crystal, functional, rigid work of separation [J m⁻²]
monolayer ZrS2 on Ag(100), ML-r²SCAN+rVV10, 0.88
monolayer SnSe2 on WSi2(110), ML-r²SCAN+rVV10, 2.58
Tl (10-10)–monolayer SnS interface, ML-r²SCAN+rVV10, 0.45
Cu (110)–monolayer WSSe (S side down) interface, ML-r²SCAN+rVV10, 1.00
Zr (0001)–monolayer GeS interface, ML-r²SCAN+rVV10, 5.23
AuIn2 (111)–monolayer WS2 interface, ML-r²SCAN+rVV10, 0.40
monolayer TiS3 on IrO2(110), ML-r²SCAN+rVV10, 1.40
monolayer HfSe2 on Ta2Se, ML-r²SCAN+rVV10, 0.38